{"formula": "Au2Pd5O4", "sg": "C2/m, No. 12", "xc": "ML-r²SCAN+rVV10", "sunlight absorbed by an opaque piece [%]": 53.6}
{"formula": "C10H14F2MnN2O2", "sg": "P3, No. 143", "xc": "ML-r²SCAN+rVV10 shifted to the HSE06 gap", "direct absorption at 589 nm [per μm]": 0.0}